Estimated by a model fitted to DFT

1. 3C-SiC [F-43m], B_C–Cl_C pair: ML-predicted HSE pairing energy ((B_C-Cl_C)⁰ from B_C⁻ + Cl_C⁺, energy released on pairing) 0.81 eV
2. ferroelectric orthorhombic HfO2, C_O–K_i pair: surrogate HSE pairing energy ((C_O-K_i)³⁺ from C_O²⁺ + K_i⁺, energy released on pairing) 0.1 eV
3. wurtzite GaN, Br_N–Ti_Ga pair: surrogate HSE pairing energy ((Br_N-Ti_Ga)²⁺ from Br_N²⁺ + Ti_Ga⁰, energy released on pairing) 0.45 eV
4. Si-I, S_Si–Cr_i pair: surrogate HSE pairing energy (E_F = E_v + E_g/2, energy released on pairing) 0.9 eV
5. beta-Ga2O3, Sb_Ga–C_i pair: surrogate HSE pairing energy ((Sb_Ga-C_i)³⁺ from Sb_Ga²⁺ + C_i⁺, energy released on pairing) -0.88 eV
6. corundum (Al2O3), Y_Al–F_i pair: ML-estimated HSE pairing energy (neutral pair from neutral constituents, energy released on pairing) 0.72 eV